Predictions of a model fitted to DFT (not simulated directly):

ML-r2SCAN run on Bi8Ta2BrO16F (Pm, no. 6) finished: hole mass = 3.3 m_e
ML-r2SCAN run on Ba3PoO4Br2 (Amm2, no. 38) finished: hole mass = 3.9 m_e
ML-r2SCAN run on Mg2S2Cl3 (P-1, no. 2) finished: hole mass = 4.1 m_e
ML-r2SCAN+rVV10 run on Ba3AlAs3 (Cmce) finished: hole mass = 1.09 m_e
ML-r2SCAN+rVV10 run on C14H14BrNO (P-1) finished: hole mass = 8.2 m_e
ML-r2SCAN+U run on In10Zn3O18 (P-3, no. 147) finished: hole mass = 6.2 m_e
ML-r2SCAN+rVV10 run on C10H18O6Hg (P2_1/c, no. 14) finished: hole mass = 5.3 m_e
ML-r2SCAN+U run on PbPtMn5Sc2O15 (P3, no. 143) finished: hole mass = 4.5 m_e